## InAlP2(110) contacted by ScNi
ML-r²SCAN results
γ_int: -0.9 J/m²

## Ga2AsP(001) contacted by PdGe
ML-r²SCAN results
γ_int: 0.9 J/m²